# Predictions of a model fitted to DFT for real and hypothetical materials

With ML-r²SCAN with hybrid band edges, we obtain for amorphous Ga0.8Si0.2O1.16N0.29 on monolayer MoTe2 (remark: a learned potential made the glass; this method failed a lab check) a ΔEc (barrier for electrons) of -0.06 eV.
With ML-r²SCAN with hybrid band edges, we obtain for amorphous Be0.8Si0.2O1.2 on GaN (remark: a learned potential made the glass; this method failed a lab check) a ΔEc (barrier for electrons) of 3.45 eV.
With ML-r²SCAN with hybrid band edges, we obtain for amorphous Tb0.6Ba0.4O1.3 on 4H-SiC (remark: a learned potential made the glass; this method failed a lab check; 4f levels left out) a ΔEc (barrier for electrons) of -0.30 eV.
With ML-r²SCAN with hybrid band edges, we obtain for an amorphous Ho0.7B0.3O1.5 gate dielectric on single-layer WS2 (remark: a learned potential made the glass; this method failed a lab check; 4f levels left out) a ΔEc (barrier for electrons) of 3.03 eV.